Approximate values: calculated results with some random noise added.

Our approximate HSE06 with spin–orbit coupling estimate of the electron barrier from the first layer into the second for the AlAs0.625Sb0.375/In0.875Ga0.125As heterojunction, strained to InP (001) is about -0.98 eV.
Applied to migration of the Zn_{Ga}–Va_{Ga} pair in zincblende GaP (F-43m, #216, -4 charge state) (remark: The guest and the vacancy have formal charges of one sign, so they may repel, and be kept together only by the definition), approximate HSE gives the migration barrier (in all three dimensions) as about 2.05 eV.
For the metastable transition level above valence band (-2/-3) of the Va_{Ti}-H_{i} complex in tetragonal SrTiO3 (I4/mcm, #140) (remark: sensitive to the host's soft mode; the perfect host can distort, which the reference lacks), approximate r²SCAN yields about -0.53 eV.
The predicted binding energy (positive if they attract) (between neutral defects) for Mg on Ga's site next to Zn on Ga's site in wurtzite GaN (P63mc), using approximate HSE, is about 0.13 eV.
The approximate r²SCAN result for the migration barrier (in all three dimensions) of Br interstitial migration in bixbyite Sc2O3 (Ia-3, #206, +1 charge state) is about 1.47 eV.
The approximate HSE functional places the binding energy (positive if they attract) (between neutral defects) for the La_{Hf}-La_{Hf} complex in baddeleyite-type HfO2 (remark: the host may rearrange around La_Hf–La_Hf(0)) at about 0.9 eV.
Evaluating the migration barrier (along [0 0 1]) for H interstitial migration in α-quartz SiO2 (P3_221, #154, -1 charge state) with approximate HSE gives about 0.50 eV.
For the migration barrier (along [0 0 1]) of Li interstitial migration in wurtzite GaN (P6_3mc, #186, +1 charge state), approximate HSE yields about 1.5 eV.
With approximate r²SCAN with HSE06 band edges, the electron barrier for Si(001) contacted by EuSi2, with interfacial Zr (remark: this method failed its lab check) is about 0.41 eV.
The approximate r²SCAN data give the upper bound on the migration barrier (in all three dimensions) for C interstitial migration in monoclinic ZrO2 (P2_1/c, #14, -2 charge state) as about 2.17 eV.
For Ge/Zn0.875Cd0.125S0.1875Se0.8125 on Ge(110), we find the approximate HSE06 with spin–orbit coupling hole barrier from the first layer into the second to be 1.2 eV.
The approximate dielectric-dependent hybrid with spin–orbit coupling value of the hole barrier from the first layer into the second for the BaHf0.75Ti0.25O3/LaSc0.25In0.75O3 heterojunction, strained to LaSc0.25In0.75O3 (001) is about 0.05 eV.
Using approximate r²SCAN with hybrid band edges, we find that the hole barrier for a-Ga0.6La0.4O1.5 on top of GaN (remark: a learned potential made the glass) is 1.53 eV.
At the approximate HSE level, the metastable transition level below conduction band (+1/0) for Al on Mg's site next to F on O's site in MgO (Fm-3m) is 0.69 eV.
The binding energy (positive if they attract) (between neutral defects) that approximate HSE assigns to the B_{C}-C_{i} complex in diamond (C) is about 2.7 eV.
With the approximate HSE06 with spin–orbit coupling functional, the hole barrier from the first layer into the second for the Ge0.875Sn0.125/Ge heterojunction, strained to Ge (001) works out to about 0.16 eV.
For the electron barrier of Pb on ZnSe(110) (remark: this method failed a lab check: a barrier's change between two contacts on one III–V crystal; this method failed a lab check: a barrier's change between two nitrides or other such compounds on Si or Ge), approximate r²SCAN with HSE06 band edges yields 0.8 eV.
Approximate r²SCAN puts the top of the highest hop in which the guest moves for Cu migration by the vacancy mechanism in ZnTe (F-43m, zinc-blende, on Zn's site, paired with a vacancy of Zn, charge -2, unpaired electrons: 1) (remark: At the lowest form or the saddle a carrier is only weakly bound, and spreads over much of the supercell) at 0.86 eV.
